K2ZrGe3O9 [P63/m], K vacancy; ML-HSE (remark: further charges may be stable); (0/−1) CTL above the VBM: 0.8 eV
MgBeSn<sub>2</sub>As<sub>4</sub> [I-4], O on the As site (O<sub>As</sub>); ML-HSE (remark: further charges may be stable); (0/−1) CTL above the VBM: 0.5 eV